- MgZn$_{2}$MoN$_{4}$ (Pmn2$_{1}$, orthorhombic): ML-r2SCAN meta-GGA (remark: without LO-TO splitting) maximum zone-center phonon frequency (no LO-TO splitting) 863 cm^-1